All values below are estimates from a machine-learned model of what the named method would give, not calculations or measurements. Some random noise has been added.

For the Co(0001)/rutile-type TiO2(101) boundary decorated with B at a coverage of 0.20 ML (remark: this method failed a lab check: a work of adhesion's change between two substrates), the work of separation (relaxed, with the impurity staying on whichever surface gives the lower energy) expected from ML-estimated r2SCAN+rVV10 is 1.3 J/m2.
For an interstitial vanadium atom at the interface of Sc3Si5 on SiGe(110) (remark: an idealized interface), the energy of segregation (dopant at the optimal interface site minus dopant in the semiconductor) at the ML-estimated r2SCAN level of theory is about -2.1 eV.
Next is substitutional H in the first coordination shell of substitutional Na on the Ge site in germanium, where ML-estimated HSE06 puts the defect binding energy (pair and separate parts all uncharged, positive means bound) at 2.4 eV.
The ML-estimated HSE06 functional places the complex binding energy (sum of the two neutral formation energies minus that of the neutral pair) for the nearest-neighbour pair of Mo at a site normally held by Si and an extra N atom between lattice sites in ZrSiO4 (I41/amd) at 2.50 eV.
In ML-estimated r2SCAN, the interfacial segregation energy associated with the Be-on-Si substitution at the buried interface of amorphous Nb0.9Ti0.1O2.45-covered SiGe(001) (remark: an idealized interface; a learned potential made the glass) is about -1.26 eV.
The ML-estimated r2SCAN number for the bulk-to-interface transfer energy (dopant energy at the best interface site minus that in the semiconductor) of an extra Li atom between lattice sites at the buried interface of LaZn-covered Si(001) (remark: an idealized interface) is about -0.43 eV.
At the ML-estimated HSE06 level, the pair binding energy for Ni on the Ge sublattice next to substitutional F on the Si site in SiGe (remark: all defects neutral) is 1.60 eV.
